Neural-network predictions for possibly hypothetical materials (not first-principles results):

compound	symmetry	system	theory	result
(100)-oriented cubic MnTe₂ surface	No. 205	from the bulk band edges	ML-HSE	valence band maximum below the vacuum level 5.08 eV
cubic AlRh₆Zr₂	No. 225	-	ML-r2SCAN, quasi-harmonic to first order	αV/3 at room temperature (r2SCAN) 8.2 ×10⁻⁶ K⁻¹